Estimated by a model fitted to DFT

- 4H-SiC, Se-on-C substitution and substitutional P on the C site side by side: ML-predicted HSE06 (remark: shallow levels aren't counted) transition level above valence band (+3/+2) 2.09 eV
- beta-Ga2O3, one Ge atom in place of a host Ga atom next to Zn occupying one Ga site: surrogate HSE06 (remark: shallow levels aren't counted) position of the +1/0 level above the VBM 0.61 eV
- wurtzite GaN in P63mc, B_Ga substitution paired with an iron atom at an interstitial site: surrogate HSE06 (remark: shallow levels aren't counted) +1/0 level relative to the VBM 2.72 eV
- α-Al2O3, Hf_Al substitutional defect immediately neighbouring the Sr_Al substitutional defect: ML-HSE06 (remark: shallow levels aren't counted) -1/-2 thermodynamic level (from VBM) 7.69 eV
- B4 ZnO, extra N atom between lattice sites immediately neighbouring Ga occupying one Zn site: surrogate HSE06 (remark: shallow levels aren't counted) transition level above valence band (+2/+1) 0.38 eV
- polar orthorhombic HfO2, Ag on Hf's site next to a vacancy of Hf: ML-predicted HSE06 (remark: shallow levels aren't counted) 0/-1 ionization level above the VBM 0.91 eV
- rutile GeO2 in P42/mnm, complex of Li in place of one Ge atom and Sb replacing a Ge atom: surrogate HSE06 (remark: shallow levels aren't counted) transition level for +2/+1 relative to the VBM 0.15 eV
- zinc-blende ZnS, interstitial C beside a V_Zn vacancy: estimated HSE06 (remark: shallow levels aren't counted) (-1/-2) level measured from the valence band maximum 2.49 eV
- bulk 2H-WS2, complex of Ag substituting for W and Be on the W site: ML-predicted HSE06 (remark: shallow levels aren't counted) E(0/-1) − E_VBM 0.29 eV
- hexagonal La2O3, substitutional C on the La sublattice next to In substituting for La: ML-predicted HSE06 (remark: shallow levels aren't counted) position of the +2/+1 level above the VBM 0.67 eV
- rutile TiO2, Sr on Ti's site next to Te on O's site: surrogate HSE06 (remark: shallow levels aren't counted) transition level above valence band (+4/+2) 0.93 eV
- MgO in Fm-3m, first-neighbour pair formed by substitutional As on the O site and C on the O sublattice: ML-HSE06 (remark: shallow levels aren't counted) energy of the +5/+3 transition above the valence band top 1.07 eV
- Si-I, nearest-neighbour configuration of the Fe interstitial and S occupying one Si site: surrogate HSE06 (remark: shallow levels aren't counted) transition level above valence band (+2/+1) 0.32 eV
- fluorite CaF2, S on F's site next to interstitial Ca: ML-predicted HSE06 (remark: shallow levels aren't counted) E(0/-1) − E_VBM 9.18 eV
- Hf0.5Zr0.5O2 in hafnia's polar orthorhombic form, with Hf and Zr in alternate (001) planes, Ag substituting for Hf paired with Ca at a Zr site: estimated HSE06 (remark: shallow levels aren't counted) position of the -1/-3 level above the VBM 1.52 eV
- InGaZnO4 in P2/m, Sn on the In site beside substitutional Be on the In sublattice, an ordered alloy: estimated HSE06 (remark: shallow levels aren't counted) transition level above valence band (+2/+1) 0.09 eV
- zinc-blende CdTe, As_Te-F_i pair: ML-HSE06 (remark: shallow levels aren't counted) ε(0/-2) referenced to the valence band edge 0.69 eV
- zinc-blende SiGe, complex of a F atom occupying a Ge site and an extra, interstitial Fe atom, an ordered alloy: surrogate HSE06 (remark: shallow levels aren't counted) transition level above valence band (+1/0) 0.58 eV
- c-In₂O₃, F-on-O substitution adjacent to an interstitial vanadium atom: surrogate HSE06 (remark: shallow levels aren't counted) transition level (+4/+3) above E_v 1.64 eV
- rhombohedral LaAlO3 in R-3c, P_Al substitutional defect immediately neighbouring Mo occupying one La site: ML-predicted HSE06 (remark: shallow levels aren't counted) E(0/-1) − E_VBM 4.54 eV
- rutile SnO2, calcium substituting for tin next to strontium at a tin site: estimated HSE06 (remark: shallow levels aren't counted) E(-2/-3) − E_VBM 2.07 eV
- zinc-blende BAs, Ga on As's site next to Si on B's site: ML-estimated HSE06 (remark: shallow levels aren't counted) +1/0 charge-state transition energy above the VBM 0.06 eV
- Si2N2O in Cmc21, complex of Al at a Si site and Sc on the Si site: ML-predicted HSE06 (remark: shallow levels aren't counted) ε(+1/0) − E_V 0.23 eV
- β-Si3N4 in P63/m, vacancy of N next to a vacancy of Si: surrogate HSE06 (remark: shallow levels aren't counted) +1/0 level, VBM-referenced 0.93 eV